Estimated by a model fitted to DFT

| Formula | Space group | System | Functional | Remark | Result |
|---|---|---|---|---|---|
| 4H-carborundum | - | diffusion of interstitial cobalt, +1 charge state | estimated r²SCAN | - | migration barrier 2.18 eV |
| corundum aluminum(III) oxide | - | v_Al-mediated Nb_Al diffusion, -1 charge state | estimated r²SCAN | - | migration barrier 2.75 eV |
| diamond-cubic germanium | - | complex formed by substitutional aluminum and substitutional iron | ML-HSE06 | - | binding energy (positive if they attract) (Al_Ge(-1) + Fe_Ge(0) + h⁺ → Al_Ge–Fe_Ge(0)) 0.08 eV |
| hafnium(IV) oxide | Pca21, orthorhombic | complex formed by a tungsten-on-hafnium substitution and a missing hafnium atom | estimated HSE06 | - | binding energy (positive if they attract) (W_Hf(-1) + v_Hf(-4) → W_Hf–v_Hf(-5)) -0.39 eV |
| beta-gallium sesquioxide | - | complex formed by a molybdenum-on-gallium substitution and a phosphorus-on-gallium substitution | ML-predicted HSE06 | - | binding energy (positive if they attract) (Mo_Ga(+3) + P_Ga(+2) → Mo_Ga–P_Ga(+5)) -1.65 eV |
| 2H-moly disulfide | P63/mmc, hexagonal | complex formed by a hafnium-on-molybdenum substitution and a phosphorus-on-sulfur substitution | ML-HSE06 | - | binding energy (positive if they attract) (Fermi level at the valence band's top) 0.4 eV |
| zinc-blende SiGe | F-43m | Au on Ge's site next to Ga on Si's site, an ordered alloy | ML-estimated HSE06 | - | binding energy (positive if they attract) (between neutral defects) 0.77 eV |
| rocksalt magnesium monoxide | - | complex formed by the hydrogen interstitial and the hydrogen interstitial | ML-HSE06 | - | binding energy (positive if they attract) (Fermi level at the conduction band's bottom) -0.18 eV |
| anatase TiO2 | I41/amd | C on O's site next to interstitial Fe | estimated HSE06 | shallow levels aren't counted | transition level above valence band (+5/+4) 2.85 eV |
| bixbyite diindium trioxide | - | complex formed by a lanthanum-on-indium substitution and a tin-on-indium substitution | surrogate HSE06 | shallow levels aren't counted | transition level above valence band (+2/+1) 0.14 eV |
| low quartz (silicon(IV) oxide) | - | complex formed by a copper-on-silicon substitution and a niobium-on-silicon substitution | ML-estimated HSE06 | - | binding energy (positive if they attract) (Cu_Si(0) + Nb_Si(+1) → Cu_Si–Nb_Si(+1)) 0.85 eV |
| hafnium zirconate | Pc, monoclinic | complex formed by a scandium-on-hafnium substitution and an yttrium-on-hafnium substitution, ordered alloy | surrogate HSE06 | - | binding energy (positive if they attract) (between neutral defects) 0.9 eV |
| cubic diamond (carbon) | - | germanium–vacancy pair | ML-estimated HSE06 | - | binding energy (positive if they attract) (Fermi level at the valence band's top) 5.58 eV |
| diamond-cubic elemental silicon | - | v_Si-mediated Ga_Si diffusion, +1 charge state | ML-r²SCAN | - | migration barrier 1.4 eV |
| monoclinic zirconium(IV) oxide | - | complex formed by an indium-on-zirconium substitution and a niobium-on-zirconium substitution | surrogate HSE06 | - | binding energy (positive if they attract) (In_Zr(0) + Nb_Zr(+1) → In_Zr–Nb_Zr(+1)) 0.13 eV |
| zircon (ZrSiO4) | - | complex formed by a fluorine-on-oxygen substitution and an antimony-on-silicon substitution | ML-predicted HSE06 | - | binding energy (positive if they attract) (F_O(+1) + Sb_Si(-1) → F_O–Sb_Si(0)) 1.61 eV |